Formula & Symmetry & Case & Method & Remark & Result \\
\hline
Cs$_{2}$KGa$_{9}$ & I-4m2, no. 119 & Sr replacing Cs (SrCs), at the chemical potential limit most favorable to the defect & ML-r2SCAN with HSE06 band edges & further charges may be stable & defect formation energy E^f for a mid-gap Fermi level 0.80 eV \\
Hf-doped Al at 800 K & - & - & ML-r²SCAN & - & Gibbs energy of GB segregation -0.32 eV \\
In$_{0.5}$Ga$_{0.5}$As$_{0.3125}$P$_{0.6875}$/InP heterojunction, pseudomorphic on InP(001) & - & - & ML-HSE06 with spin–orbit coupling & this method failed a lab check & valence band lineup (In$_{0.5}$Ga$_{0.5}$As$_{0.3125}$P$_{0.6875}$ measured from InP) 0.28 eV \\
amorphous As40Ge17Se24Te19 & - & - & ML-r2SCAN+rVV10 & a learned potential made the glass & formation energy 0.01 eV per atom \\
Fe–Ti–Si glass (65 at.% Fe, 29 at.% Ti and 6 at.% Si) & - & - & ML-r²SCAN & a learned potential made the glass & formation energy -0.05 eV per atom \\
Ca$_{4}$SnAs$_{4}$ & P2$_{1}$, no. 4 & - & ML-r2SCAN+rVV10 & - & compression modulus 45.9 GPa \\
Hf–Ni–Co glass (54 at.% Hf, 29 at.% Ni and 17 at.% Co) & - & - & ML-r²SCAN & a learned potential made the glass & dens. 12.67 g/cm^3 \\
Zn$_{11}$I$_{2}$O$_{18}$ & P-3, no. 147 & - & ML-r²SCAN & - & effective hole mass 3.5 m_e \\